Machine-learning estimates for known or invented materials:

Ag8Re3MnYLa3 [No. 194]
functional: ML-r2SCAN
spectral reflectance R(λ) at 450 nm: 54.3 %